However they are worded, all statements below give machine-learned estimates of the named method's results, not calculations or measurements. Some random noise has been added.

For a defect pair in SiGe with Ag on the Ge sublattice next to an extra Pd atom between lattice sites, the binding energy (separated minus paired, all defects neutral) at the ML-HSE06 level of theory is about 1.54 eV.
The table lists the ML-HSE06 binding energy (cost of moving the two defects far apart, all species neutral) for a complex of Sr at a site normally held by Si and Cd occupying one Ge site at nearest-neighbour separation in SiGe (F-43m) as 1.56 eV.
Applied to a vacancy decorated with four Zn on adjacent substitutional sites in Ge with interstitial W attached (remark: all defects neutral), ML-HSE06 gives the stepwise interstitial binding energy as about 2.38 eV.
What does ML-HSE06 give for the interstitial binding energy (relative to the existing neutral cluster and a distant neutral interstitial, positive if bound) of an interstitial Zr atom trapped by the As4V complex in germanium? 1.5 eV.
Method: ML-HSE06; property: binding energy (separated minus paired, all defects neutral); structure: Pt at an interstitial site paired with O on the Ge sublattice at nearest-neighbour distance in germanium; value: 1.9 eV.
The binding energy for a pair of adjacent defects in Si (Fd-3m) comprising the Ba_Si substitutional defect and a substitutional P atom (remark: all defects neutral), according to ML-HSE06, is 2.28 eV.
The ML-HSE06 prediction for the binding energy (cost of moving the two defects far apart, all species neutral) of silicon containing a single Co interstitial and the Na_i defect as nearest neighbours is 1.2 eV.
Method: ML-HSE06; property: neutral-state binding energy; structure: one Ta atom in place of a host Ge atom in the first coordination shell of interstitial H in SiGe; value: 1.5 eV.
The short answer is that the ML-HSE06 neutral binding energy (referenced to the two isolated neutral defects, positive if pairing is favoured) for Y substituting for Ge and one P atom in place of a host Si atom in adjacent positions in the SiGe, ordered as zinc blende (the real alloy is random) lattice is about 2.6 eV.
